Calculated results with some random noise added

Strontium at a hafnium site in monoclinic HfO2 (P21/c) was studied in approximate HSE06 (remark: the host may rearrange around Sr_Hf(+2); the host may rearrange around Sr_Hf(+1)), where its thermodynamic charge transition level (+2/+1) from the valence band equals 0.93 eV.